Estimates for ideal, clean interfaces

Calculations on a film of cubic Ir (111) on cubic GaP (100) with estimated r2SCAN+rVV10 (remark: this method failed a lab check: work of separation) yield a work of separation of 3.68 J/m². With estimated r2SCAN+rVV10, we obtain for a film of cubic ScNiSb (110) on TiO2 (101) (P42/mnm) a work of separation of 1.59 J/m². Calculations on a film of hexagonal Co (10-11) on trigonal SiO2 (01-11) with estimated r2SCAN+rVV10 (remark: this method failed a lab check: work of separation) yield a work of separation of 1.79 J/m². Calculations on Pnma Fe3C(010) on P42/mnm TiO2(100) with estimated r2SCAN+rVV10 (remark: this method failed a lab check: work of separation) yield a work of separation of 2.19 J/m². Calculations on a film of NaCl-type ThSe (100) on orthorhombic PtGe2 (110) with estimated r2SCAN+rVV10 yield a work of separation of 1.88 J/m². With estimated r2SCAN+rVV10, we obtain for a film of tetragonal Hf2Ge (101) on tetragonal Sm2O2Te (103) (remark: this method failed a lab check: work of separation) a work of separation of 1.57 J/m². With estimated r2SCAN+rVV10, we obtain for P-3m1 SiTe2(10-10) on Pmn21 AgCd2GaS4(100) (remark: this method failed a lab check: work of separation) a work of separation of 0.31 J/m². With estimated r2SCAN+rVV10, we obtain for a film of hexagonal Ta2AlC (0001) on monoclinic NbAs2 (20-1) a work of separation of 4.18 J/m². With estimated r2SCAN+rVV10, we obtain for a film of NaCl-type ThGe (100) on orthorhombic YGe (111) a work of separation of 1.55 J/m². Calculations on Fm-3m BaO(100) on R-3m CuGaO2(01-12) with estimated r2SCAN+rVV10 yield a work of separation of 0.61 J/m². Calculations on the interface between K (110) and MgF2 (101) (rutile structure) with estimated r2SCAN+rVV10 (remark: this method failed a lab check: a work of adhesion's change between two substrates) yield a work of separation of 0.35 J/m². With estimated r2SCAN+rVV10, we obtain for a film of tetragonal SnO2 (110) on cubic PbTe (110) a work of separation of 0.98 J/m². Calculations on a film of orthorhombic PtO2 (010) on cubic Li3Sb (110) with estimated r2SCAN+rVV10 yield a work of separation of 3.54 J/m². With estimated r2SCAN+rVV10, we obtain for a film of γ-AgI (110) on monoclinic Sr2B2O5 (001) a work of separation of 0.27 J/m². With estimated r2SCAN+rVV10, we obtain for a film of cubic YSe (100) on chalcopyrite MgGeP2 (101) (remark: this method failed a lab check: work of separation) a work of separation of 0.99 J/m². Calculations on a film of orthorhombic AuSn4 (001) on rhombohedral NaYS2 (0001) with estimated r2SCAN+rVV10 (remark: this method failed a lab check: work of separation) yield a work of separation of 0.44 J/m². With estimated r2SCAN+rVV10, we obtain for a film of cubic SrHg (100) on fcc Pd (111) a work of separation of 3.02 J/m². With estimated r2SCAN+rVV10, we obtain for a film of cubic LiZn (111) on monoclinic Ba2Bi2O5 (10-1) (remark: this method failed a lab check: work of separation) a work of separation of 1.14 J/m². With estimated r2SCAN+rVV10, we obtain for P4/nmm TaMoN(001) on P21/m MoTe2(001) a work of separation of 1.09 J/m². Calculations on a film of tetragonal InGaP2 (112) [zincblende (110)] on tetragonal InGaSb2 (100) [zincblende (110)] with estimated r2SCAN+rVV10 yield a work of separation of 0.71 J/m². With estimated r2SCAN+rVV10, we obtain for P6/mmm TaB2(10-11) on Pm-3m Cu3Au(110) a work of separation of 2.79 J/m². Calculations on a film of C15 MgCu2 (100) on tetragonal FeNi (001) with estimated r2SCAN+rVV10 yield a work of separation of 2.94 J/m². With estimated r2SCAN+rVV10, we obtain for a film of tetragonal V3B2 (201) on orthorhombic PtGe2 (010) a work of separation of 3.2 J/m². With estimated r2SCAN+rVV10, we obtain for a film of hexagonal LaCu2 (0001) on hexagonal Co (10-11) a work of separation of 3.12 J/m².